Task: estimate the ML-r²SCAN result for Rb3BiO3 (space group P213).
Answer: longitudinal piezoelectric d constant maximised over direction 3.8 pC/N

Q: What does ML-r²SCAN give for Ba<sub>2</sub>InVO<sub>6</sub> (space group No. 36)?
A: The longitudinal piezoelectric d constant maximised over direction is 3.6 pC/N.

Q: What does ML-r²SCAN give for Li<sub>2</sub>CdSiO<sub>4</sub> (space group No. 31)?
A: The longitudinal piezoelectric d constant maximised over direction is 9.0 pC/N.

Task: estimate the ML-r²SCAN+rVV10 and r²SCAN result for CsDyGeS<sub>4</sub> (space group No. 19).
Answer: longitudinal piezoelectric d constant maximised over direction 0.3 pC/N

Q: What does ML-r²SCAN+rVV10 and r²SCAN give for ordered Mg<sub>0.5</sub>Zn<sub>0.5</sub>Se (space group No. 26)?
A: The longitudinal piezoelectric d constant maximised over direction is 4.7 pC/N.

Task: estimate the ML-r²SCAN result for Ta<sub>2</sub>FePdSn<sub>2</sub> (space group No. 122).
Answer: longitudinal piezoelectric d constant maximised over direction 10.6 pC/N

Q: What does ML-r²SCAN give for FeSc<sub>2</sub>TaS<sub>6</sub> (space group No. 36)?
A: The longitudinal piezoelectric d constant maximised over direction is 5.3 pC/N.

Q: What does ML-r²SCAN give for ordered In<sub>0.25</sub>Al<sub>0.75</sub>Sb (space group No. 215)?
A: The longitudinal piezoelectric d constant maximised over direction is 1.2 pC/N.

Q: What does ML-r²SCAN give for ZnBe<sub>2</sub>S<sub>3</sub> (space group No. 9)?
A: The longitudinal piezoelectric d constant maximised over direction is 0.9 pC/N.

Task: estimate the ML-r²SCAN result for KGe<sub>2</sub>N<sub>3</sub> (space group No. 36).
Answer: longitudinal piezoelectric d constant maximised over direction 1.7 pC/N

Q: What does ML-r²SCAN give for RbPb<sub>2</sub>I<sub>2</sub>Br<sub>3</sub> (space group No. 121)?
A: The longitudinal piezoelectric d constant maximised over direction is 7.4 pC/N.

Q: What does ML-r²SCAN+U and HSE06 give for Gd<sub>2</sub>Co<sub>2</sub>Mo<sub>3</sub>As<sub>2</sub>O<sub>20</sub> (space group No. 109)?
A: The longitudinal piezoelectric d constant maximised over direction is 3.4 pC/N.

Task: estimate the ML-r²SCAN+rVV10 and r²SCAN result for BeSnAs<sub>2</sub> (space group No. 33).
Answer: longitudinal piezoelectric d constant maximised over direction 0.9 pC/N

Task: estimate the ML-r²SCAN+U and HSE06 result for CaNiP2O7 (space group Pma2).
Answer: longitudinal piezoelectric d constant maximised over direction 3.3 pC/N

Task: estimate the ML-r²SCAN result for MgSr<sub>3</sub>Ge<sub>2</sub> (space group No. 26).
Answer: longitudinal piezoelectric d constant maximised over direction 6.4 pC/N

Task: estimate the ML-r²SCAN+U and HSE06 result for BaMgF<sub>5</sub> (space group No. 19).
Answer: longitudinal piezoelectric d constant maximised over direction 1.3 pC/N